A fitted model's guesses for possibly hypothetical materials.

We ran ML-r2SCANh on monoclinic Rb2TeO4 [C2, #5] and found that its high-frequency dielectric constant is 2.48.

When the Ag host with H solute at T = 500 K is calculated with ML-r²SCAN, the ΔG_seg (bulk → GB) is 0.00 eV.

When CoPt (001) (P4/mmm) on Ge (100) (Fd-3m) is calculated with ML-r2SCAN+rVV10 with HSE06 band edges (remark: this method failed a lab check), the Φ_Bn is 0.63 eV.

When non-crystalline As-Se-Si-Ge (32 at.% Se, 8 at.% Si and 8 at.% Ge, balance As) is calculated with an ML model of a learned potential, the specific mass is 4.17 g/cc.

We ran ML-r2SCAN with HSE06 band edges on a vacancy on the gallium sublattice in Rh2O3(II)-type Ga2O3 (Δμ at the growth limit of lowest defect ΔH_f) (remark: further charges may be stable) and found that its formation energy ΔE_f with the Fermi level at the center of the bandgap is 4.77 eV.

We ran ML-r²SCAN on a neutral O vacancy in Sr4RuO6 [R-3c] (O-rich) and found that its formation energy E_f is 4.92 eV.

We ran ML-r²SCAN on Ca5Pt2 [R-3m] and found that its predicted band gap is 0.00 eV.

We ran ML-r2SCAN+rVV10 on hexagonal La3Bi2Te3 (lanthanum bismuth telluride) [P63/mcm, #193] and found that its E_form is -1.45 eV/atom.

We ran ML-r²SCAN on monoclinic intermetallic La7Rh6 [C2/c, #15] and found that its bulk modulus B is 67 GPa.

When monoclinic intermetallic La16Th8In9 [C2/m, #12] is calculated with ML-r²SCAN, the room-temperature resistivity is 208 micro-ohm cm.

We ran ML-r2SCAN+rVV10 with HSE06 band edges on Ag2BaSnS4 (010) (I222) on top of MoTe2 (0001) (P63/mmc) and found that its VBM of Ag2BaSnS4 relative to MoTe2 is -0.15 eV.

We ran ML-r2SCAN+U on monoclinic Rh3P2O10H2 [P21/c, #14] and found that its bulk modulus B is 119 GPa.